compound	symmetry	system	method	remark	result
CaGeAs2	I-42d	chromium incorporated on the calcium sublattice	ML-HSE06	further charges may be stable	transition level above valence band (+1/0) 0.01 eV
Lu2PtTe (lutetium platinum telluride)	R-3m	-	ML-r2SCAN	-	plasma frequency 3.19 eV
junction between ZnCdS (Zn fraction 0.25) and Ge, (001) orientation, at the in-plane lattice constant of GaAs	-	-	ML-HSE06 + SOC	this method failed a lab check	electron barrier from the first layer into the second 0.35 eV
PdCoO2 on c-BN(110)	-	-	ML-r2SCAN with HSE06 band edges	this method failed a lab check	electron barrier 4.43 eV
Pr-Ga-Pb-Au compound Pr7Ga14PbAu10	R-3m	-	ML-r2SCAN	-	bulk modulus 91 GPa
junction between PbSn0.75Ti0.25O3 and KTaO3, (001) orientation, at the in-plane lattice constant of BiAl0.75Lu0.25O3	-	-	an ML model of a dielectric-dependent hybrid + SOC	this method failed a lab check	hole barrier from the first layer into the second 1.05 eV
Ru-Ir-Cu compound RuIr3Cu2	P-3m1	-	ML-r2SCAN	-	plasma frequency 6.52 eV
Ba3ZrF10 (barium zirconium fluoride)	Cmcm	(111) face	ML-r2SCAN+rVV10	-	surface energy 0.57 J/m2
TiSb/c-BN (110) interface	-	-	ML-r2SCAN	-	interface energy 2.92 J/m²
MnCoBiSbAu10	P-1	-	ML-r2SCAN, quasi-harmonic to first order	-	mean linear thermal expansion at 300 K by r2SCAN 18.5 10⁻⁶/K
LaOCl (001)–Zn (0001) interface	-	-	ML-r2SCAN+rVV10	this method failed a lab check	work of separation 0.31 J/m²
Ba3Co	P63cm	(11-20) surface	ML-r2SCAN	-	surface energy 0.28 J/m2
Bi3GaAl2W2Se13	P312	(0001) surface	ML-r2SCAN+rVV10	-	surface energy 0.13 J/m2
Lu/CdZnTe2 (110) interface	-	-	ML-r2SCAN	-	interface energy -1.65 J/m²
YAl0.5Sc0.5O3/La0.5Bi0.5ScO3 on SrTiO3(001)	-	-	an ML model of a dielectric-dependent hybrid + SOC	this method failed a lab check	electron barrier from the first layer into the second -2.07 eV
CuGeSe3	C2/m	-	ML-HSE06	-	predicted band gap 0.08 eV
Y3PtZn2	P4/mmm	-	ML-r2SCAN	-	bulk modulus 79 GPa
Ca3P6O6N8	P-3	C on N's site	ML-r2SCAN with HSE06 band edges	further charges may be stable	transition level above valence band (+1/0) 0.68 eV
ordered Mg0.75Cd0.25Se0.125S0.875	P-4m2	neutral sulfur vacancy, in the sulfur-rich limit	ML-r2SCAN	-	defect formation energy 3.59 eV
PrRu2Ge2 (praseodymium ruthenium germanide)	I4/mmm	(105) face	ML-r2SCAN	-	surface energy 1.55 J/m2
glassy silicon aluminum oxynitride (Si0.69Al0.31O0.847N0.665)	-	-	ML-r2SCAN+rVV10	a learned potential made the glass	density 2.85 g/cm³
glassy strontium lead oxynitride (Sr0.67Pb0.33O0.459N0.361)	-	-	ML-r2SCAN+rVV10	a learned potential made the glass	formation energy -1.62 eV/atom
MgCo3P8O24	C2	(011) face, from the bulk band edges	ML-HSE06	-	ionization energy 9.16 eV
Li2Zn7Sn2As8	Pmmn	-	ML-r2SCAN+rVV10	-	shear modulus 36.2 GPa